ML-r2SCAN+rVV10 gives amorphous Si0.43Ba0.38Ge0.19O1.62 (remark: a learned potential made the glass) a density of 4.11 g/cm³.
ML-r2SCAN+rVV10 with HSE06 band edges gives the BaSb2O6(10-12)/AlInAs2(001) [zincblende (100)] interface a ΔEv (BaSb2O6 relative to AlInAs2) of -3.70 eV.